Formula & Functional & Remark & Separation work [J m-2] \\
\hline
Mg(0001) on a B-ended ScB$_{2}$(0001) substrate & ML-r2SCAN+rVV10 & this method failed a lab check & 3.88 \\
Cu$_{3}$Au(111) on a LiGaO$_{2}$(100) substrate & ML-r2SCAN+rVV10 & this method failed a lab check & 1.58 \\
Pt(111) on W2B(101) (CuAl2 structure) & ML-r2SCAN+rVV10 & this method failed a lab check & 5.24 \\
Ir(001) on Al2SiO5(001) (andalusite structure) & ML-r2SCAN+rVV10 & this method failed a lab check & 1.18 \\
K(110) on a Ta$_{2}$O$_{5}$(100) substrate & ML-r2SCAN+rVV10 & this method failed a lab check & 0.80 \\
Pb(001) on a KBr(001) substrate & ML-r2SCAN+rVV10 & this method failed a lab check & 0.22 \\
CuAu(101) on a Li$_{2}$SiO$_{3}$(100) substrate & ML-r2SCAN+rVV10 & this method failed a lab check & 0.51 \\
Li(110) on ZrC(001) (rock salt structure) & ML-r2SCAN+rVV10 & this method failed a lab check & 1.63 \\
Os(0001) on a B-ended HfB$_{2}$(0001) substrate & ML-r2SCAN+rVV10 & this method failed a lab check & 5.27 \\
CuAu(101) on a ScB$_{2}$(10$\bar{1}$1) substrate & ML-r2SCAN+rVV10 & this method failed a lab check & 2.78 \\
Rh(111) on a CuAlO$_{2}$(01$\bar{1}$2) substrate & ML-r2SCAN+rVV10 & this method failed a lab check & 1.52 \\
Ga(010) on a Li$_{2}$O(111) substrate & ML-r2SCAN+rVV10 & this method failed a lab check & 0.38 \\
CuZn(110) on Ti-ended Ti2AlC(0001) (211 MAX structure) & ML-r2SCAN+rVV10 & this method failed a lab check & 4.09 \\
Ag(001) on CaWO4(112) (scheelite structure) & ML-r2SCAN+rVV10 & this method failed a lab check & 0.55 \\
Ir(001) on a VSi-ended V$_{3}$Si(001) substrate & ML-r2SCAN+rVV10 & this method failed a lab check & 5.93 \\
Sb(0001) on Ta-ended Ta2B(001) (CuAl2 structure) & ML-r2SCAN+rVV10 & this method failed a lab check & 2.21 \\